compound  functional  electron injection barrier [eV]
Pt(111) on LaOBr(001) (matlockite structure)  ML-r²SCAN+rVV10 with HSE06 band edges  2.29
AgMg(110) in contact with Sr-terminated SrHfO3(101)  ML-r²SCAN+rVV10 with HSE06 band edges  2.22
Pb(111) on ScPO4(100) (zircon structure)  ML-r²SCAN+rVV10 with HSE06 band edges  1.73
K(110) in contact with rutile-structured TiO2(110)  ML-r²SCAN+rVV10 with HSE06 band edges  0.31
Be(0001) in contact with Li-terminated LiAlO2(101)  ML-r²SCAN+rVV10 with HSE06 band edges  3.25
Pd(001) in contact with BaWO4(101)  ML-r²SCAN+rVV10 with HSE06 band edges  3.00
Os(0001) in contact with NaF(001)  ML-r²SCAN+rVV10 with HSE06 band edges  4.84
Bi(0001) in contact with Sr-terminated SrHfO3(101)  ML-r²SCAN+rVV10 with HSE06 band edges  3.53
Ni(001) in contact with Si2N2O(110)  ML-r²SCAN+rVV10 with HSE06 band edges  4.16
V(110) in contact with Sc2Si2O7(110)  ML-r²SCAN+rVV10 with HSE06 band edges  1.52
Nb(110) in contact with LiF(110)  ML-r²SCAN+rVV10 with HSE06 band edges  4.94
Pb(111) on BeAl2O4(100) (olivine structure)  ML-r²SCAN+rVV10 with HSE06 band edges  4.86
CuPd(110) in contact with 4H-structured SiC(10−10)  ML-r²SCAN+rVV10 with HSE06 band edges  1.86
Be(0001) in contact with BeAl2O4(100)  ML-r²SCAN+rVV10 with HSE06 band edges  4.92
Pd(111) in contact with KMgF3(110)  ML-r²SCAN+rVV10 with HSE06 band edges  4.14
Au(111) in contact with LaPO4(010)  ML-r²SCAN+rVV10 with HSE06 band edges  4.42
Al(001) on Y2Si2O7(110) (thortveitite structure)  ML-r²SCAN+rVV10 with HSE06 band edges  1.82
Mo(110) in contact with NaCl(001)  ML-r²SCAN+rVV10 with HSE06 band edges  2.16
Co(0001) on HfO2(100) (polar orthorhombic hafnia structure)  ML-r²SCAN+rVV10 with HSE06 band edges  2.08
Sn(100) in contact with α-silicon nitride-structured Si3N4(10−10)  ML-r²SCAN+rVV10 with HSE06 band edges  3.97
Re(0001) in contact with Li3PO4(110)  ML-r²SCAN+rVV10 with HSE06 band edges  4.48
CoAl(110) in contact with Si-terminated La2SiO5(010)  ML-r²SCAN+rVV10 with HSE06 band edges  2.18
Ni(001) on NaCl(110) (rock salt structure)  ML-r²SCAN+rVV10 with HSE06 band edges  2.27
Cu(111) in contact with anatase-structured TiO2(101)  ML-r²SCAN+rVV10 with HSE06 band edges  0.15